Estimated by a model fitted to DFT

Formula & System & Functional & Remark & Thermodynamic charge transition level (+3/+2) from the valence band [eV] \\
\hline
wurtzite ZnO & Fe atom occupying a Zn site paired with an extra, interstitial Zn atom & surrogate HSE06 & shallow levels aren't counted & 0.36 \\